- NaCl(100) on a Pb2ZrTiO6(110) [perovskite (100)] substrate: ML-r2SCAN+rVV10 with HSE06 band edges valence offset (film less substrate) -1.31 eV
- CuHgGeO4 (I-42m), neutral O vacancy, O-rich: ML-DFT-r2SCAN defect formation energy 2.39 eV